Machine-learning estimates, not calculations

{"formula": "diamond cubic Si", "case": "interstitial Cu atom directly beside Ag occupying one Si site", "xc": "ML-HSE06", "binding energy (positive if they attract) (Fermi level at mid-gap) [eV]": 0.77}
{"formula": "zinc-blende GaSb", "case": "K_i defect and the Co_i defect side by side", "xc": "surrogate HSE06", "Fermi-level-dependent binding energy at mid-gap [eV]": -0.13}
{"formula": "wurtzite GaN", "case": "Cd on the Ga site next to a N_i interstitial", "xc": "ML-predicted HSE06", "charge-conserving binding energy for Cd_Ga(0) + N_i(+1) → Cd_Ga–N_i(+1) [eV]": 1.33}
{"formula": "A-type La2O3", "case": "Zr-on-La substitution with Mo substituting for La as its nearest neighbour", "xc": "ML-HSE06", "fixed-charge binding energy (q = +4) [eV]": 0.2}
{"formula": "α-Al2O3", "case": "O vacancy immediately neighbouring Be at a site normally held by Al", "xc": "ML-estimated HSE06", "complex binding energy for total charge -1 [eV]": 0.14}
{"formula": "monoclinic Ga2O3", "case": "Fe_Ga-Nb_Ga pair", "xc": "ML-estimated HSE06", "pair binding energy for a Fermi level at the host's own trapped hole's level [eV]": -0.3}
{"formula": "zinc-blende InP", "case": "1NN complex of an interstitial Na atom with substitutional O on the P site", "xc": "ML-predicted HSE06", "binding energy (attraction positive) for O_P(0) + Na_i(+1) → O_P–Na_i(+1) [eV]": 0.22}
{"formula": "tetragonal SrTiO3", "sg": "I4/mcm", "case": "As on Ti's site next to a vacancy of Ti", "xc": "ML-HSE06", "binding energy (positive if they attract) (As_Ti(+1) + v_Ti(-4) → As_Ti–v_Ti(-3)) [eV]": 0.27}
{"formula": "o-HfO2", "sg": "Pca21", "case": "one Be atom in an interstitial position and substitutional W on the Hf site on neighbouring sites", "xc": "surrogate HSE06", "binding energy of the complex formed via W_Hf(0) + Be_i(+2) → W_Hf–Be_i(+2) [eV]": 0.41}
{"formula": "beta-Si3N4", "case": "Na on the Si sublattice as a nearest neighbour of C on the N sublattice", "xc": "surrogate HSE06", "binding energy of the pair in charge state -3 [eV]": -0.41}
{"formula": "HfZrO4", "sg": "Pc", "case": "first-neighbour pair formed by a single Li atom replacing Hf and Ta at a site normally held by Zr, an ordered alloy", "xc": "ML-estimated HSE06", "pair binding energy for a Fermi level at mid-gap [eV]": 0.72}
{"formula": "rutile SnO2", "case": "Mg in place of one Sn atom beside Ga at a Sn site", "xc": "surrogate HSE06", "reaction energy gain for Ga_Sn(-1) + Mg_Sn(-1) → Ga_Sn–Mg_Sn(-2) [eV]": 0.09}
{"formula": "rutile GeO2", "sg": "P42/mnm", "case": "interstitial Co with an extra Na atom between lattice sites as its nearest neighbour", "xc": "estimated HSE06", "binding energy with the Fermi level at the conduction band's bottom [eV]": 0.06}
{"formula": "hafnon, HfSiO4", "case": "Cl_O substitution paired with scandium on the silicon site", "xc": "surrogate HSE06", "binding energy for all-neutral constituents [eV]": 6.63}
{"formula": "diamond", "case": "single Te atom replacing C next to an interstitial Cr atom", "xc": "ML-estimated HSE06", "charge-neutral pair binding energy [eV]": 2.7}
{"formula": "wurtzite AlN", "sg": "P63mc", "case": "Fe in place of one Al atom next to a N_i interstitial", "xc": "ML-estimated HSE06", "neutral-state association energy [eV]": 1.14}
{"formula": "4H-SiC", "case": "Zr substituting for C next to interstitial Li", "xc": "ML-estimated HSE06", "binding energy at E_F = the conduction band's bottom [eV]": 0.91}
{"formula": "zinc-blende GaP", "case": "nearest-neighbor pair of a Sn_Ga substitution and a Se atom occupying a P site", "xc": "ML-predicted HSE06", "binding energy of the neutral pair [eV]": 0.06}
{"formula": "monoclinic ZrO2", "case": "nearest-neighbor pair of an extra, interstitial sodium atom and chlorine in place of one oxygen atom", "xc": "ML-estimated HSE06", "binding energy of the pair in charge state +1 [eV]": 0.18}
{"formula": "2H-WSe2", "sg": "P63/mmc", "case": "nearest-neighbour pair of interstitial Fe and Ta at a site normally held by W", "xc": "estimated HSE06", "binding energy for E_F pinned at the valence band's top [eV]": 0.96}
{"formula": "bixbyite In2O3", "case": "Re_In-O_i complex", "xc": "surrogate HSE06", "binding energy for Re_In(+1) + O_i(0) → Re_In–O_i(+1) [eV]": 2.37}
{"formula": "germanium", "case": "Si on Ge's site next to interstitial Na", "xc": "estimated HSE06", "binding energy (positive if they attract) (Si_Ge(0) + Na_i(+1) → Si_Ge–Na_i(+1)) [eV]": -0.01}
{"formula": "rhombohedral LaAlO3", "case": "Li_La-Mo_La complex", "xc": "surrogate HSE06", "binding energy (positive if they attract) (Li_La(-2) + Mo_La(0) → Li_La–Mo_La(-2)) [eV]": 0.19}
{"formula": "SiGe, ordered as zinc blende (the real alloy is random)", "case": "H_i-Mn_i complex", "xc": "ML-predicted HSE06", "E_B (neutral) [eV]": 1.86}
{"formula": "CaF2", "sg": "Fm-3m", "case": "complex of a single N interstitial and the Zr_Ca substitutional defect at nearest-neighbour separation", "xc": "estimated HSE06", "energy gain upon Zr_Ca(0) + N_i(-1) → Zr_Ca–N_i(-1) [eV]": 0.72}
{"formula": "α-quartz SiO2", "case": "Be_Si-V_O pair", "xc": "surrogate HSE06", "equilibrium binding energy at the conduction band's bottom [eV]": 0.23}
{"formula": "InGaZnO4", "sg": "P2/m", "case": "Al on Zn's site next to Ge on In's site, an ordered alloy", "xc": "ML-HSE06", "E_B (neutral) [eV]": -0.31}
{"formula": "wurtzite BeO", "case": "K on Be's site next to interstitial Cl", "xc": "ML-estimated HSE06", "binding energy for K_Be(-1) + Cl_i(+1) → K_Be–Cl_i(0) [eV]": 1.78}
{"formula": "zircon, ZrSiO4", "case": "Ge_Si-W_Si pair", "xc": "estimated HSE06", "binding energy of the complex formed via Ge_Si(-2) + W_Si(0) → Ge_Si–W_Si(-2) [eV]": 0.46}
{"formula": "zinc-blende ZnTe", "case": "W atom occupying a Zn site beside W on the Zn site", "xc": "estimated HSE06", "energy gain upon W_Zn(+1) + W_Zn(+2) → W_Zn–W_Zn(+3) [eV]": -0.36}
{"formula": "cubic Y2O3", "case": "vacancy on the Y sublattice next to the Na_i defect", "xc": "ML-estimated HSE06", "complex binding energy, v_Y(0) + Na_i(+1) → v_Y–Na_i(+1) [eV]": 1.3}
{"formula": "CuAu-I ordered InGaAs2", "sg": "P-4m2", "case": "Sn on In's site next to interstitial K, an ordered alloy", "xc": "ML-predicted HSE06", "binding energy (positive if they attract) (Sn_In(+1) + K_i(+1) → Sn_In–K_i(+2)) [eV]": -0.3}